Cu₄PtSc₅ (No. 123) by ML-r2SCAN meta-GGA => Debye temperature 343 K
LaY4Au5 (P4/mmm) by ML-r2SCAN meta-GGA => Debye temperature 201 K
WAlInO₆ (No. 163) by ML-r2SCAN meta-GGA => Debye temperature 539 K
Sn₇CaLiSr₁₄As₁₄P (No. 14) by ML-r2SCAN meta-GGA => Debye temperature 247 K
calcium hexafluoroplatinate (No. 148) by ML-r2SCAN meta-GGA => Debye temperature 218 K
CoTa₂La₂ (No. 12) by ML-r2SCAN meta-GGA => Debye temperature 178 K
Cd₃Au₄La (No. 166) by ML-r2SCAN meta-GGA => Debye temperature 159 K
Co₂BaSi₂ (No. 139) by ML-r2SCAN meta-GGA => Debye temperature 376 K
AuReTeO₆ (No. 15) by ML-r2SCAN meta-GGA => Debye temperature 224 K
ScHf₃N (No. 65) by ML-r2SCAN meta-GGA => Debye temperature 330 K
In3Ge7 (C2/m) by ML-r2SCAN meta-GGA => Debye temperature 236 K
Ba3SrBi8B4Ir4 (I4/mmm) by ML-r2SCAN meta-GGA => Debye temperature 182 K
CdK₂GeTeSeS₂ (No. 8) by ML-r2SCAN+rVV10 => Debye temperature 188 K
InSb₃Te₆ (No. 166) by ML-r2SCAN meta-GGA => Debye temperature 156 K
YGe3 (Pm-3m) by ML-r2SCAN meta-GGA => Debye temperature 256 K
Mo₂Ni₉Zn₁₅La₂ (No. 157) by ML-r2SCAN meta-GGA => Debye temperature 328 K
Zn₃CoGa (No. 11) by ML-r2SCAN meta-GGA => Debye temperature 318 K
Cu₃Ba₄F₁₄ (No. 60) by ML-r2SCAN meta-GGA => Debye temperature 295 K
CaGeSn₂ (No. 11) by ML-r2SCAN meta-GGA => Debye temperature 210 K
Au₂YAs₂ (No. 139) by ML-r2SCAN meta-GGA => Debye temperature 141 K
Zn₁₃Ba (No. 226) by ML-r2SCAN meta-GGA => Debye temperature 370 K
Ta₂₀Si₃Ge₂N₁₀ (No. 63) by ML-r2SCAN meta-GGA => Debye temperature 408 K
RhPd3Zn4 (P4/mmm) by ML-r2SCAN meta-GGA => Debye temperature 328 K
Y₄Sc₆Ge₇RhBr₆ (No. 115) by ML-r2SCAN+rVV10 => Debye temperature 291 K